Crystal; Space group; Case; Functional; Remark; Result
CdGa₄As₄Se; R3m; Cd-site Hf (Hf_Cd); ML-HSE; further charges may be stable; (0/+) thermodynamic transition level above the valence band edge 1.08 eV
Li₂Se₂O₇; Pnma; -; ML-r2SCAN+rVV10; -; formation energy from the elements -1.17 eV/atom
cubic RbGeI₃(100)/cubic SiGe(110) heterojunction; -; -; ML-r2SCAN+rVV10 with HSE06 band edges; -; valence band offset ΔEv (positive if lower in SiGe) 0.49 eV
Ti5P4; Pnma; -; ML-GGA-PBEsol; -; room-temperature resistivity 115 μΩ cm
TaCo₇; Fm-3m; (111)-oriented surface; ML-RPBE; -; RPBE adsorption energy of H -0.59 eV
Ca₂SnSe₄; P2₁/m; (100)-oriented surface; ML-r2SCAN+rVV10; -; VBM depth below vacuum 5.69 eV
MoTa/a-Al₂O₃, interfacial oxygen 7 nm⁻²; -; -; ML-r²SCAN; a learned potential made the glass; work per unit area to separate the interface without relaxation 2.02 J m-2
CsSbO₃; C2/m; (001)-oriented surface; ML-r²SCAN; -; VBM depth below vacuum 3.84 eV
In₀.₄₃₇₅Ga₀.₅₆₂₅As₀.₅₆₂₅P₀.₄₃₇₅/Al₀.₆₈₇₅Ga₀.₃₁₂₅As₀.₅₆₂₅P₀.₄₃₇₅ heterojunction, coherently strained to (001)-oriented In₀.₃₁₂₅Ga₀.₆₈₇₅As; -; -; ML-HSE06 with spin–orbit coupling; this method failed a lab check; valence band offset ΔEv (positive if lower in Al₀.₆₈₇₅Ga₀.₃₁₂₅As₀.₅₆₂₅P₀.₄₃₇₅) 0.23 eV
Ga₀.₇₅In₀.₂₅Sb/In₀.₅Al₀.₄₃₇₅Ga₀.₀₆₂₅As heterojunction, coherently strained to (001)-oriented ZnTe; -; -; ML-HSE06 with spin–orbit coupling; this method failed a lab check; conduction band offset ΔEc (positive if lower in In₀.₂₅Ga₀.₇₅Sb) -0.29 eV
bilayer Nb2TaTe4; -; -; ML-r2SCAN+rVV10; this method failed a lab check; work of separation 0.384 J m-2
Fe3BO6; Cmc21; (010) surface, from the bulk band edges; ML-HSE; -; VBM depth below vacuum 8.36 eV